| Formula | Space group | System | Method | Remark | Result |
|---|---|---|---|---|---|
| Ga₃FeO₆ | Pcca, orthorhombic | - | ML-r²SCAN+U | - | estimated direct band gap 2.62 eV |
| Ni6PdAl5 | P2/m | - | ML-r2SCAN | - | imaginary part of the interband dielectric function at 0.5 eV 43.0 |
| RuCsO₄ | I4₁/a, tetragonal | - | ML-r²SCAN shifted to the HSE06 gap | - | ideal solar conversion efficiency of a 0.5 micron thick PV cell without phonon-assisted absorption 13.9 % |
| Al₃Zr₂Hf₂ | P4mm, tetragonal | - | ML-r2SCAN | - | V/N 19.5 Å^3/atom |
| IrNbTaZr | F4̄3m, cubic | - | ML-r2SCAN | - | lowest plasmon energy 16.4 eV |
| Mg₆Ge₂Si | Immm, orthorhombic | absolute temperature 300 K | ML-r2SCAN | - | ω at 50% κph accumulation 79.1 cm^-1 |
| InIr₃La₄ | Pmm2, orthorhombic | - | ML-r2SCAN | - | imaginary part of the interband dielectric function at 1 eV 32.7 |
| C4H6O7Sr | P21 | - | ML-r²SCAN+rVV10 shifted to the HSE06 gap | - | direct absorption coefficient at 589 nm 0.0 per μm |
| Ge(111)/TiRu interface | - | - | ML-r²SCAN with HSE06 band edges | this method failed a lab check | Schottky barrier Φp 0.12 eV |
| Mo₂YCuO₈ | P1̄, triclinic | - | ML-r2SCAN | - | estimated change in the smallest direct energy gap per unit volumetric strain 2.65 eV |
| MnGeRu₂RhW | P3m1, trigonal | - | ML-r2SCAN | - | maximum local magnetic moment 3.58 μ_B |
| Ir₆Nb₂Mg₃Ca | P6₃/mmc, hexagonal | - | ML-r2SCAN | - | localized surface plasmon resonance quality factor −ε1/ε2 at 633 nm 0.03 |
| CdWN2 | P21/m | - | ML-r2SCAN | - | cohesive energy per atom 4.97 eV atom⁻¹ |
| Ti₂NiN₂ | I4/mmm, tetragonal | - | ML-r2SCAN | - | reflectivity at the bottom of the spectral dip 36.4 % |
| Cs₂As₆Te | P1̄, triclinic | vacant As site (Va_As), under the most favorable growth conditions for the defect | ML-r²SCAN+rVV10 with HSE06 band edges | further charges may be stable | formation energy at the VBM for charge state +2 1.10 eV |
| Ti₂Ca₂O₅ | Pbam, orthorhombic | - | ML-r²SCAN+U | - | elastic constant C44 70.4 GPa |
| Al₅Pt₆V | Cmmm, orthorhombic | - | ML-r2SCAN | - | imaginary part of the interband dielectric function at 3 eV 13.4 |
| C₇H₈N₂OGe₂ | P1̄, triclinic | - | ML-r²SCAN+SOC | - | bandgap (r2SCAN, SOC included) 3.32 eV |
| Ag(001)/MoC(101̄1) | - | - | ML-r²SCAN+rVV10 | this method failed a lab check | Young's contact angle 37 deg |
| ordered Ti₂Ga₀.₅In₀.₅O | P6̄m2, hexagonal | - | ML-r2SCAN | probably metallic, and in good metals electrons carry most of the heat | minimum lattice thermal conductivity 1.33 W/(m·K) |
| SiAl₈ | I4/mmm, tetragonal | - | ML-r2SCAN | - | V/N 15.8 Å^3/atom |
| Ba3Au2In7 | R-3m | - | ML-r2SCAN | - | cohesive energy per atom 3.03 eV atom⁻¹ |
| CrAuCuO₅ | P1̄, triclinic | - | ML-HSE06, on the structure from r²SCAN+U, of the electrons alone, at long wavelengths | - | optical birefringence 0.578 |
| La₃Ge₆Ir₄Rh₂ | C2/m, monoclinic | - | ML-r2SCAN | - | volumetric mass density 10.7 g/cm^3 |